compound	symmetry	system	functional	result
Ir2MnS4	Fd-3m, no. 227	-	ML-r2SCAN and HSE06	static dielectric constant ε_0 10.8
MnCu2GeSe4	Pc, no. 7	temperature: 300 K	ML-r²SCAN	isotopically pure lattice thermal conductivity 3.6 W/m-K
Cu16Al8Li7Na	R3m, no. 160	-	ML-r2SCAN+rVV10	estimated band gap E_g 0.00 eV
Ba2Sr6Ge4Bi15Sb5	P-42_1m, no. 113	-	ML-r2SCAN+rVV10	plasma frequency 3.28 eV
Ba5CuGa2	Immm	-	ML-r²SCAN	ΔH_f -0.18 eV per atom
In2Zr5CsN9	Ibam, no. 72	-	ML-HSE	estimated band gap E_g 2.40 eV
IrO2(110) contact to SnO monolayer	-	-	ML-r2SCAN+rVV10	unrelaxed work of separation W_sep 2.11 J/m^2
PtPrSb2	P4/nmm, no. 129	-	ML-r2SCAN+rVV10	ΔH_f -0.96 eV per atom